Estimates only: a machine-learned model predicted what each named method would give, and no value below is a calculation or measurement. Some random noise has been added.

Estimated bulk-to-interface segregation energy for Cr at an interstitial site sitting between the Co (hcp) film and the Ge(110) surface (remark: an idealized interface) (ML-predicted r²SCAN): about -3.50 eV.
ML-predicted HSE pair binding energy (neutral pair from neutral constituents, energy released on pairing) for B on Y's site next to interstitial B in cubic Y2O3 (Ia-3): 3.25 eV.
In this work, the solute segregation energy (energy with the dopant at its preferred interface site less that with it in the semiconductor) for a single Mn interstitial at the plane of contact between Pd5In3 and Si(111) (remark: an idealized interface) at the ML-predicted r²SCAN level is -2.14 eV.
Result for an interface between SrO and SiGe(001) containing Te occupying one Si site (remark: an idealized interface; a learned potential made the glass), ML-predicted r²SCAN level, segregation energy per dopant atom: -0.8 eV.
The ML-predicted r2SCAN+rVV10 prediction for the relaxed interfacial work of separation of NiAl(110) bonded to WB(112) with an amount of Si equivalent to 2/3 ML in between (remark: this method has passed no lab check, and failed one on pairs that react) is 2.4 J m-2.
What does ML-predicted r2SCAN+rVV10 give for the film-substrate work of separation (including relaxation, with the impurity remaining on the surface where it is more stable) of the Sb(0001)/Ta2O5(100) interface after the addition of Ti at a dose of 5.6e14 cm^-2 (remark: this method failed a lab check: a work of adhesion's change between two substrates)? 0.87 J m-2.
We consider the Pt interstitial complexed with N substituting for O (Ptᵢ–N(O)) in C-type Sc₂O₃, for which the ML-predicted HSE Eb for neutral pair from neutral constituents (positive if bound) is 4.17 eV.
